These calculated values have been blurred a little, so none is exact

W in place of one Hf atom beside a F_O substitution in Hf0.5Zr0.5O2 in hafnia's polar orthorhombic form, with Hf and Zr in alternate (001) planes was studied in approximate HSE06, where its transition level above valence band (+1/0) equals 4 eV.
Within approximate HSE06, carbon substituting for oxygen beside a carbon atom occupying an oxygen site in β-Ga2O3 (remark: C_O–C_O(+6) may not be converged; C_O–C_O(+4) may not be converged; the host may rearrange around C_O–C_O(+4); the host may rearrange around C_O–C_O(+6)) is found to have a (+6/+4) level measured from the valence band maximum of 0.37 eV.
Migration of interstitial Sn in InP (space group F-43m) (zinc-blende, charge +2) was studied in approximate r2SCAN, where its hopping barrier for long-range diffusion (in all three dimensions) equals 0.78 eV.
The Zr vacancy beside Nb substituting for Zr in monoclinic ZrO2 (space group P21/c) was studied in approximate HSE06 (remark: the host may rearrange around Nb_Zr–v_Zr(0)), where its CBM-referenced depth of ε(0/-3) equals 3.62 eV.
A nearest-neighbor pair of interstitial N and Sn substituting for Hf in monoclinic HfO2 was studied in approximate HSE06 (remark: N_i can rearrange into a lower defect), where its complex binding energy, Sn_Hf(0) + N_i(+1) → Sn_Hf–N_i(+1) equals 0.53 eV.
Within approximate HSE06, Be substituting for Ga adjacent to Al on the Ga sublattice in wurtzite GaN is found to have a binding energy (positive if they attract) (Al_Ga(0) + Be_Ga(0) → Al_Ga–Be_Ga(0)) of 0.01 eV.
Within approximate HSE06, an As_Si substitution next to carbon replacing an oxygen atom in α-quartz SiO2 (remark: As_Si–C_O can rearrange into a lower defect; the host may rearrange around As_Si–C_O(+2)) is found to have a binding energy of the +2 complex of 1.44 eV.
Interstitial F diffusion in AlAs (space group F-43m) (zinc-blende, charge -1) was studied in approximate r2SCAN, where its migration barrier (in all three dimensions) equals 1.29 eV.
The nearest-neighbour configuration of N occupying one O site and Ga substituting for In in bixbyite In2O3 was studied in approximate HSE06, where its energy released by the reaction Ga_In(0) + N_O(+1) → Ga_In–N_O(+1) equals 0.62 eV.
Substitutional Al on the Y site with the Al-on-Y substitution as its nearest neighbour in cubic Y2O3 (space group Ia-3) was studied in approximate HSE06, where its fixed-charge binding energy for Al_Y(-1) + Al_Y(0) → Al_Y–Al_Y(-1) equals 0.39 eV.
The nearest-neighbour configuration of a vacant P site and the Mg_Ga substitutional defect in zinc-blende GaP was studied in approximate HSE06 (remark: v_P can rearrange into a lower defect), where its association energy for Mg_Ga(-1) + v_P(+3) → Mg_Ga–v_P(+2) equals 1.3 eV.
Within approximate HSE06, a complex of La at an Al site and La on the Al site in α-Al2O3 is found to have a binding energy associated with La_Al(+1) + La_Al(+1) → La_Al–La_Al(+2) of 0.11 eV.
Te on Si's site next to Zn on Si's site in diamond cubic Si was studied in approximate HSE06, where its binding energy (positive if they attract) (Te_Si(+2) + Zn_Si(-2) → Te_Si–Zn_Si(0)) equals 2.11 eV.
Mg at a Si site paired with an O interstitial in β-Si3N4 was studied in approximate HSE06 (remark: Mg_Si–O_i(0) can rearrange into a lower defect; Mg_Si–O_i can rearrange into a lower defect), where its complex binding energy, Mg_Si(0) + O_i(0) → Mg_Si–O_i(0) equals 1.23 eV.
Within approximate HSE06, a complex of a W atom occupying an In site and a F_i interstitial in crystalline InGaZnO4, with Ga and Zn ordered in rows (remark: F_i can rearrange into a lower defect) is found to have a binding energy when E_F lies at the conduction band's bottom of 0.5 eV.
One F atom in place of a host O atom paired with the N_O substitutional defect at nearest-neighbour distance in hexagonal La2O3 (space group P-3m1) was studied in approximate HSE06, where its pair binding energy at total charge 0 equals 0.3 eV.
Within approximate r2SCAN, the Al_Ti-V_Ti pair in TiN (space group Fm-3m) (rock-salt) (remark: The lowest form has the vacancy as far from the guest as the definition allows, so they may repel, and be kept together only by the definition) is found to have an activation energy for migration (in all three dimensions) of 3.88 eV.
A vacancy on the Ca sublattice with a vacancy left by a missing Ca atom as its nearest neighbour in CaF2 (space group Fm-3m) was studied in approximate HSE06 (remark: the host may rearrange around v_Ca–v_Ca(0); the host may rearrange around v_Ca(0)), where its neutral complex dissociation energy equals 0.86 eV.
C on Si's site next to P on Ge's site in SiGe, ordered as zinc blende (the real alloy is random) was studied in approximate HSE06 (remark: C_Si–P_Ge(0) can rearrange into a lower defect; C_Si–P_Ge(-1) can rearrange into a lower defect), where its transition level above valence band (0/-1) equals 0.29 eV.
Within approximate HSE06, the N_O-S_O complex in wurtzite ZnO (remark: N_O–S_O(+4) may not be converged; N_O–S_O can rearrange into a lower defect; the host may rearrange around N_O(+3)) is found to have a binding energy of the complex formed via N_O(+3) + S_O(0) + h⁺ → N_O–S_O(+4) of 0.51 eV.
Ge migration by the interstitial mechanism in YF3 (space group Pnma) (orthorhombic, charge 0) was studied in approximate r2SCAN, where its migration enthalpy (along [0 1 0]) equals 0.35 eV.
Within approximate HSE06, S on the Ge sublattice and one O atom in an interstitial position side by side in Ge-I is found to have a binding energy (positive if they attract) (S_Ge(+1) + O_i(0) → S_Ge–O_i(+1)) of 0.91 eV.
Pt substituting Ni and migrating via a Ni vacancy in fluorite-type NiSi2 was studied in approximate r2SCAN (remark: In r2SCAN the search met a form with two or more host atoms on other elements' sites, 3.0 eV under the path's top; The r2SCAN search in 96 sites also met a path whose top is at only about 2.9 eV), where its migration barrier (in all three dimensions) equals 4.16 eV.
Within approximate HSE06, the nearest-neighbour pair of the Li_Mg substitutional defect and substitutional N on the O site in rock-salt MgO is found to have a pair binding energy at total charge 0 of 0.4 eV.